Estimates for ideal, clean interfaces

tetragonal CoPt(101)/monoclinic Ga4GeO8(20-1) interface by surrogate r2SCAN+rVV10 (remark: this method failed a lab check: work of separation) -> work of separation 0.49 J/m²
L12 VRh3(100)/tetragonal MgSiAs2(001) interface by surrogate r2SCAN+rVV10 (remark: this method failed a lab check: work of separation) -> work of separation 3.26 J/m²
hexagonal Mg(10-11)/cubic NaCl(110) interface by surrogate r2SCAN+rVV10 (remark: this method failed a lab check: work of separation) -> work of separation 0.3 J/m²
monoclinic Ta2Se3(10-1)/cubic LaSb(100) interface by surrogate r2SCAN+rVV10 -> work of separation 0.59 J/m²
P-6m2 MoC(10-10) on Pnma ThS2(100) by surrogate r2SCAN+rVV10 (remark: this method failed a lab check: work of separation) -> work of separation 1.15 J/m²
cubic ErSb(100)/cubic SrPd2(100) interface by surrogate r2SCAN+rVV10 -> work of separation 1.75 J/m²
rutile IrO2(110)/fcc Pt(100) interface by surrogate r2SCAN+rVV10 -> work of separation 2.43 J/m²
hexagonal Ru(0001)/trigonal PtSe2(0001) interface by surrogate r2SCAN+rVV10 -> work of separation 1.97 J/m²
hexagonal AlB2(10-12)/cubic RuAl(111) interface by surrogate r2SCAN+rVV10 -> work of separation 5.28 J/m²
hexagonal FeSn(10-10)/orthorhombic GdAlO3(110) interface by surrogate r2SCAN+rVV10 (remark: this method failed a lab check: work of separation) -> work of separation 1.16 J/m²
rock-salt ThSe(100)/CsCl-type ThTe(110) interface by surrogate r2SCAN+rVV10 -> work of separation 1.15 J/m²
Pd2Si(0001) (Fe2P type)–Nb(110) interface by surrogate r2SCAN+rVV10 (remark: this method has passed no lab check, and failed one on pairs that react) -> work of separation 3.76 J/m²
rhombohedral Y2C(0001)/NaTl-type LiGa(111) interface by surrogate r2SCAN+rVV10 -> work of separation 1.36 J/m²
Fm-3m Pt(111) on P-4m2 InGaP2(112) [zincblende (110)] by surrogate r2SCAN+rVV10 (remark: this method failed a lab check: work of separation) -> work of separation 2.86 J/m²
rhombohedral NaYS2(0001)/cubic GaP(111)A interface by surrogate r2SCAN+rVV10 -> work of separation 0.7 J/m²
bcc Mo(100)/CsCl-type ThTe(110) interface by surrogate r2SCAN+rVV10 -> work of separation 3.06 J/m²